About these data: all values are estimated by a machine-learned model of the named method and are neither calculated nor measured. Some random noise has been added.

Evaluating the work of separation after relaxation for the Cu(001)/C-terminated WC(0001) (tungsten carbide type) interface after the addition of chlorine at 0.19 monolayer coverage (remark: not checked against measurements) with ML-predicted r2SCAN gives 2.73 J m⁻².
Note that the ML-predicted r2SCAN+rVV10 work of adhesion (energy per area to part the interface into relaxed surfaces, leaving the impurity where the energy is lower) for Pd(111)/Al-terminated LiAlO$_2$(101) (γ-LiAlO2 type) with boron at 6.0 atoms per nm² between film and substrate (remark: this method failed a lab check: a work of adhesion's change between two substrates) is about 1.1 J m⁻².
ML-predicted HSE06 pairing energy (neutral pair from neutral constituents, > 0 is attractive) for the (Ru_{i} + Be_{Al}) complex in rhombohedral AlLaO3 (R-3c, no. 167): 3.9 eV.
For the Sb(0001)/Pd$_2$Si(11-21) (Fe2P type) junction incorporating sulfur at a dose of 9.4e14 cm^-2 (remark: this method has passed no lab check, and failed one on pairs that react), we find the ML-predicted r2SCAN+rVV10 interfacial work of separation to be about 0.6 J m⁻².
